compound; symmetry; functional; gap to the next-higher conduction band in the same spin channel [eV]
Lu2 Ni1 O5; No. 14; ML-r2SCAN+U; 0.0
Mn3 Ni4 O12 Ti1; No. 2; ML-r2SCAN+U; 0.1
Cr2 I10 Mn1 Na1 Rb2; No. 19; ML-r2SCAN+U+rVV10; 0.0
Ca2Mn(SnO4)(Sn2O7); P21/c; ML-r2SCAN+U; 0.0
NaAcUCl6; P-31c; ML-r2SCAN+U; 0.0
Ce1 La1 S4 Tl2; No. 10; ML-r2SCAN+rVV10; 0.0
Ca2 Mn1 O5 Zn1; No. 36; ML-r2SCAN+U; 0.1
Cu2 O14 Si4 Sr3; No. 15; ML-r2SCAN; 0.0
Pu2O2ICl; P4mm; ML-r2SCAN+rVV10; 0.0
Ce1 K2 Te4 Y1; No. 10; ML-r2SCAN+rVV10; 0.0
Cd3 Hg3 Ni2 O10 Zn2; No. 142; ML-r2SCAN+U; 1.2
As2 Bi2 Cs1 Fe2 O14; No. 149; ML-r2SCAN+U; 0.8
Co1 F6 Ru1; No. 148; ML-r2SCAN+U; 0.0
Ba1 Ir1 O6 V1; No. 163; ML-r2SCAN; 0.0
V3Si2O7; C2/m; ML-r2SCAN+U; 0.3
F9 Mn1 Tl3 Zn2; No. 164; ML-r2SCAN+U; 0.6